A fitted model's guesses (not simulated directly)

an ML model of a dielectric-dependent hybrid + spin-orbit coupling gives a β-Ga1.25Al0.75O3/β-Ga0.5Al1.5O3 heterostructure, (010) orientation, at the in-plane lattice constant of β-Ga2O3 (remark: this method failed a lab check) a conduction-band offset (β-Al1.5Ga0.5O3 minus β-Al0.75Ga1.25O3) of 0.69 eV. an ML model of a dielectric-dependent hybrid + spin-orbit coupling gives a Na0.5K0.5SbO3/Pb0.5Sr0.5HfO3 heterostructure, (001) orientation, at the in-plane lattice constant of BaTiO3 (remark: this method failed a lab check) a conduction-band offset (Sr0.5Pb0.5HfO3 minus K0.5Na0.5SbO3) of 3.26 eV. an ML model of a dielectric-dependent hybrid + spin-orbit coupling predicts that a Bi0.5La0.5InO3/PbHf0.5Zr0.5O3 heterostructure, (001) orientation, at the in-plane lattice constant of Ba0.5Sr0.5Sn0.25Ge0.75O3 (remark: this method failed a lab check) has a conduction-band offset (PbZr0.5Hf0.5O3 minus La0.5Bi0.5InO3) of -0.89 eV. an ML model of a dielectric-dependent hybrid + spin-orbit coupling predicts that a PbTi0.75Hf0.25O3/LaScO3 heterostructure, (001) orientation, at the in-plane lattice constant of KSbO3 (remark: this method failed a lab check) has a conduction-band offset (LaScO3 minus PbHf0.25Ti0.75O3) of 2.69 eV. an ML model of a dielectric-dependent hybrid + spin-orbit coupling predicts that a Ca0.5Ba0.5TiO3/BiGaO3 heterostructure, (001) orientation, at the in-plane lattice constant of Ba0.5Ca0.5TiO3 (remark: this method failed a lab check) has a conduction-band offset (BiGaO3 minus Ba0.5Ca0.5TiO3) of 0.69 eV. an ML model of a dielectric-dependent hybrid + spin-orbit coupling predicts that La0.5Y0.5ScO3/K0.5Na0.5TaO3 on SrTiO3(001) (remark: this method failed a lab check) has a conduction-band offset (K0.5Na0.5TaO3 minus La0.5Y0.5ScO3) of -2.62 eV. an ML model of a dielectric-dependent hybrid + spin-orbit coupling gives an Ag0.5Na0.5SbO3/K0.5Ag0.5Ta0.75Sb0.25O3 heterostructure, (001) orientation, at the in-plane lattice constant of SrTiO3 (remark: this method failed a lab check) a conduction-band offset (K0.5Ag0.5Ta0.75Sb0.25O3 minus Na0.5Ag0.5SbO3) of 1.87 eV. an ML model of a dielectric-dependent hybrid + spin-orbit coupling gives a Na0.5K0.5NbO3/Y0.5La0.5ScO3 heterostructure, (001) orientation, at the in-plane lattice constant of La0.5Bi0.5Al0.75Sc0.25O3 (remark: this method failed a lab check) a conduction-band offset (La0.5Y0.5ScO3 minus K0.5Na0.5NbO3) of 3.35 eV. an ML model of a dielectric-dependent hybrid + spin-orbit coupling gives Ba0.5Pb0.5TiO3/KNbO3 on PbZr0.75Ti0.25O3(001) (remark: this method failed a lab check) a conduction-band offset (KNbO3 minus Ba0.5Pb0.5TiO3) of -0.34 eV. an ML model of a dielectric-dependent hybrid + spin-orbit coupling predicts that SrHfO3/LaSc0.75Y0.25O3 on LaScO3(001) (remark: this method failed a lab check) has a conduction-band offset (LaSc0.75Y0.25O3 minus SrHfO3) of 0.47 eV. an ML model of a dielectric-dependent hybrid + spin-orbit coupling gives a Na0.5K0.5TaO3/LaSc0.5Al0.5O3 heterostructure, (001) orientation, at the in-plane lattice constant of BaTiO3 (remark: this method failed a lab check) a conduction-band offset (LaAl0.5Sc0.5O3 minus K0.5Na0.5TaO3) of 2.52 eV. an ML model of a dielectric-dependent hybrid + spin-orbit coupling predicts that an Ag0.5K0.5NbO3/K0.5Ag0.5Ta0.5Nb0.5O3 heterostructure, (001) orientation, at the in-plane lattice constant of Ba0.5Pb0.5Sn0.5Ti0.5O3 (remark: this method failed a lab check) has a conduction-band offset (K0.5Ag0.5Ta0.5Nb0.5O3 minus K0.5Ag0.5NbO3) of 0.26 eV.